README: all listed values are machine-learned estimates of what the stated method would give and should not be cited as calculations or measurements. Some random noise has been added.

The short answer is that the ML-predicted r2SCAN relaxed work of separation (cost per unit area of detaching the film, with the impurity on the more favourable face) for CrB-type YSi(111) covered first with 5.3 atoms/nm² of O and then with Cr(110) (remark: not checked against measurements) is 2.3 J/m².
For an interface holding Cl at a dose of 3.6e14 cm^-2 between Cd(0001) and anti-rutile-type Ti2N(110) (remark: not checked against measurements), ML-predicted r2SCAN gives the separation energy per unit area (after relaxation, impurity kept on the side that minimizes the energy) as about 0.8 J/m².
The entry for Ru(0001) on Zr-ended orthorhombic perovskite-type CaZrO3(010) with 6.2e14 atoms/cm² of Zr where the two meet (remark: not checked against measurements) records the ML-predicted r2SCAN relaxed film-substrate work of separation as 2.2 J/m².
Within the ML-predicted r2SCAN approximation, the relaxed adhesion energy (work per area to split the interface, minimized over which surface keeps the impurity) for the Ag(111)-on-W2C(101) (ζ-Fe2N structure) interface carrying 1.3e15 atoms/cm² of Si (remark: not checked against measurements) takes the value about 1.1 J/m².
System: the Pb(001)/MnP-type NiSi(011) stack with 1.3e15 atoms/cm² of F between the layers (remark: not checked against measurements); functional: ML-predicted r2SCAN; interfacial work of separation: 0.4 J/m².
Method: ML-predicted r2SCAN; property: work of adhesion (energy per area to part the interface into relaxed surfaces, leaving the impurity where the energy is lower); structure: a film of Cu(111) on ZrN(110) (rock salt structure) with an amount of Ti equivalent to 0.18 ML at the interface (remark: not checked against measurements); value: 2.3 J/m2.
Within ML-predicted r2SCAN+rVV10, the relaxed work of adhesion for the Au(111)-on-SnO2(110) (rutile structure) interface carrying Mn at a coverage of 0.92 ML (remark: this method failed a lab check: a work of adhesion's change between two substrates) comes to 2.47 J/m2.
With exchange and correlation described by ML-predicted r2SCAN, the work of separation after relaxation for the Sb(0001)/cubic perovskite-type KMgF3(110) interface after the addition of an amount of O equivalent to 0.62 ML (remark: not checked against measurements) is about 0.4 J/m2.
